A fitted model's guesses for possibly hypothetical materials (not first-principles results)

| Formula | Theory | Mean κ_lat at 300 K with no phonon–isotope scattering (r2SCAN phonon BTE) [W/m·K] |
|---|---|---|
| olivine-type Mg2GeS4 | ML-r²SCAN+rVV10 | 4.6 |